README: all listed values are machine-learned estimates of what the stated method would give and should not be cited as calculations or measurements. Some random noise has been added.

ML-predicted r2SCAN+rVV10 puts the interfacial work of separation (both surfaces relaxed, impurity retained by the one that binds it more strongly) for Ti-ended 211 MAX-type Ti2AlC(0001) coated with Zn(0001), with Cr at 0.56 monolayer coverage at the boundary (remark: this method has passed no lab check, and failed one on pairs that react) at 3.4 J/m².
Within the ML-predicted HSE06 approximation, the interstitial binding energy (relative to the existing neutral cluster and a distant neutral interstitial, positive if bound) for the complex formed when an extra Mo atom between lattice sites joins the Al2V complex in Ge (Fd-3m) takes the value 2.52 eV.
The neutral complex binding energy that ML-predicted HSE06 assigns to Br at a site normally held by As next to Sn occupying one Al site in zinc-blende AlAs is 0.4 eV.
For the relaxed work of separation (cost per unit area of detaching the film, with the impurity on the more favourable face) for the Sb(0001)-on-C-ended W2C(110) (ζ-Fe2N structure) interface carrying 4.2e14 atoms/cm² of Cr (remark: not checked against measurements), the ML-predicted r2SCAN value is 1.2 J/m².
Density functional theory with ML-predicted HSE06 puts the pair binding energy (energy of the isolated neutral defects minus that of the neutral pair) for the Bi-on-Si substitution adjacent to Sr substituting for Ge in SiGe (F-43m) at 2.0 eV.
